Surrogate-model predictions

We ran surrogate DFT-HSE06 on the Ag_C–Zn_C complex in 4H-SiC (remark: shallow levels aren't counted) and found that its transition level above valence band (+1/0) is 0.93 eV.

We ran ML-estimated DFT-HSE06 on Si on Hf's site next to interstitial Ni in monoclinic HfO2 (P21/c) (remark: shallow levels aren't counted) and found that its transition level above valence band (+3/+2) is 1.23 eV.

When Se on O's site next to Sr on Ge's site in rutile GeO2 (P42/mnm) is calculated with ML-DFT-HSE06 (remark: shallow levels aren't counted), the transition level above valence band (+2/0) is 1.45 eV.

We ran estimated DFT-HSE06 on the Ca_In–F_O complex in bixbyite In2O3 (remark: shallow levels aren't counted) and found that its transition level above valence band (+1/0) is 0.33 eV.

We ran estimated DFT-HSE06 on the Be_C–Mn_i complex in cubic diamond (C) (remark: shallow levels aren't counted) and found that its transition level above valence band (0/-1) is 3.23 eV.

We ran ML-DFT-HSE06 on Hf on Y's site next to interstitial Fe in cubic Y2O3 (Ia-3) (remark: shallow levels aren't counted) and found that its transition level above valence band (+2/+1) is 3.42 eV.

When the Nb_B–Ta_B complex in hexagonal BN is calculated with ML-estimated DFT-HSE06 (remark: shallow levels aren't counted), the transition level above valence band (+2/+1) is 2.24 eV.

When the Mg_Hf–Cr_i complex in monoclinic ordered Hf0.5Zr0.5O2 (#7) (an ordered alloy) is calculated with ML-DFT-HSE06 (remark: shallow levels aren't counted), the transition level above valence band (+2/+1) is 1.8 eV.

We ran surrogate DFT-HSE06 on the Al_Zn–Nb_Zn complex in zinc-blende ZnS (#216) (remark: shallow levels aren't counted) and found that its transition level above valence band (+2/+1) is 2.12 eV.

We ran estimated DFT-HSE06 on Ge on Zn's site next to interstitial Mn in ZnTe (F-43m) (remark: shallow levels aren't counted) and found that its transition level above valence band (+3/+1) is 0.35 eV.

We ran estimated DFT-HSE06 on the Cr_i–H_i complex in MgO (remark: shallow levels aren't counted) and found that its transition level above valence band (+2/+1) is 3.57 eV.

When the N_O–Re_Al complex in α-Al2O3 (#167) is calculated with surrogate DFT-HSE06 (remark: shallow levels aren't counted), the transition level above valence band (+3/+2) is 1.23 eV.

When the Mg_Ti–N_i complex in tetragonal SrTiO3 is calculated with surrogate DFT-HSE06 (remark: shallow levels aren't counted), the transition level above valence band (-1/-2) is 2.01 eV.

When the Se_O–Zn_Sn complex in rutile SnO2 is calculated with ML-DFT-HSE06 (remark: shallow levels aren't counted), the transition level above valence band (+5/+4) is 0.04 eV.

When the C_Si–Co_i complex in zinc-blende Si0.5Ge0.5 (an ordered alloy) is calculated with ML-estimated DFT-HSE06 (remark: shallow levels aren't counted), the transition level above valence band (+1/0) is 0.85 eV.

We ran surrogate DFT-HSE06 on Al on Sc's site next to La on Sc's site in cubic Sc2O3 (Ia-3) (remark: shallow levels aren't counted) and found that its transition level above valence band (+1/0) is 0.69 eV.

When the Ag_Cu–Ga_O complex in cubic Cu2O (#224) is calculated with ML-predicted DFT-HSE06 (remark: shallow levels aren't counted), the transition level above valence band (+1/0) is 1.04 eV.

When the In_W–Ta_W complex in 2H-WSe2 (#194) is calculated with ML-predicted DFT-HSE06 (remark: shallow levels aren't counted), the transition level above valence band (-1/-2) is 0.69 eV.

When the Ga_As–Ni_i complex in GaAs is calculated with surrogate DFT-HSE06 (remark: shallow levels aren't counted), the transition level above valence band (0/-1) is 0.76 eV.

We ran surrogate DFT-HSE06 on the V_Be–Cl_i complex in wurtzite BeO (remark: shallow levels aren't counted) and found that its transition level above valence band (+2/+1) is 0.31 eV.

We ran ML-DFT-HSE06 on Mn on Si's site next to interstitial Si in Si2N2O (Cmc21) (remark: shallow levels aren't counted) and found that its transition level above valence band (+1/0) is 2.95 eV.

We ran estimated DFT-HSE06 on As on Mo's site next to O on S's site in 2H-MoS2 (P63/mmc) (remark: shallow levels aren't counted) and found that its transition level above valence band (0/-1) is 0.23 eV.

When Ga on Al's site next to a vacancy of Al in zinc-blende AlAs (F-43m) is calculated with surrogate DFT-HSE06 (remark: shallow levels aren't counted), the transition level above valence band (-2/-3) is 1.43 eV.

We ran ML-DFT-HSE06 on the Co_i–K_i complex in GaN (remark: shallow levels aren't counted) and found that its transition level above valence band (+3/+2) is 0.9 eV.